Rough figures, taken from calculations and perturbed at random.

The approximate r²SCAN transition level above valence band (-1/-2) for the Si–vacancy complex (Si_In–V_In) in zinc-blende InP (remark: Si_In–v_In can rearrange into a lower defect) is 0.23 eV.
Within approximate r²SCAN, the energy relative to the main interface site (in place of Ge, in the interior of Ge) for substitutional Bi on Ge or Si sites at the Ge/Si(111) interface (1.95×10¹⁴ cm⁻²) comes to about 0.19 eV.
Method: approximate r²SCAN; property: binding energy (positive if they attract) (F_S(-1) + O_S(0) → F_S–O_S(-1)); structure: the F–O complex (F_S–O_S) in 2H-MoS2 (P63/mmc); value: about 0.27 eV.
Approximate r²SCAN with HSE06 band edges | YZn3 on top of 4H-SiC (000-1) (remark: this method failed its lab check) | electron barrier | 2.3 eV
The approximate HSE06 with spin–orbit coupling functional places the electron barrier from the first layer into the second for the AlAsSb (6.25% Sb)/GaPSb (62.5% Sb) heterojunction, coherently strained to (001)-oriented GaAs at 0.13 eV.
Note that the approximate r²SCAN migration barrier (within the (0 0 1) plane) for B interstitial migration in WC-type TaN is 0.8 eV.
Estimated hole barrier for Ta2AlC on top of AlSb (001) (remark: this method failed its lab check) (approximate r²SCAN with HSE06 band edges): about 0.6 eV.
The metastable transition level below conduction band (+1/0) obtained with approximate HSE06 for Al on Zn's site next to a vacancy of Zn in InGaZnO4 (P2/m, an ordered alloy) is 2.2 eV.
[approximate r²SCAN+rVV10 with HSE06 band edges] The valence offset (film less substrate) for Fm-3m CeO2(111) on P-3m1 SnS2(0001) is about 0.49 eV.
Next is the N–Sn complex (N_O–Sn_Hf) in m-HfO2 (remark: some electrons of N_O–Sn_Hf(-3) may be the host's own), where approximate HSE06 puts the transition level above valence band (-1/-3) at about 4.88 eV.
Note that the approximate r²SCAN energy relative to the main interface site (in place of Ge, in the interior of Ge) for substitutional Tl on Ge or Si sites at the Ge/Si(110) interface (1.59×10¹⁴ cm⁻²) is about 0.0 eV.
Based on approximate r²SCAN+rVV10, the unrelaxed work of separation for monolayer phosphorene on Os(0001) (remark: the sheet didn't stay whole) is estimated at about 3.3 J/m².
In this work, the transition level above valence band (+2/+1) for the Ca–Ga complex (Ca_Al–Ga_Al) in alpha-Al2O3 at the approximate PBE0 level is 0.94 eV.
Note on Mo on In's site next to N on O's site in bixbyite In2O3 (Ia-3) (remark: the host may rearrange around Mo_In–N_O(+7); Mo_In–N_O(+7) may not be converged): binding energy (positive if they attract) (Mo_In(+3) + N_O(+4) → Mo_In–N_O(+7)) with approximate r²SCAN is -3.37 eV.
